Machine-learning estimates, not calculations

Sc2Si2O7 (110) [C2/m] covered by K2HgO2 (001) [I4/mmm] was studied in ML-estimated r2SCAN+rVV10, where its work of separation equals 0.3 J/m².
Cmcm YGe3(021) on Fm-3m CaF2(110) was studied in ML-estimated r2SCAN+rVV10 (remark: this method failed a lab check: work of separation), where its work of separation equals 0.4 J/m².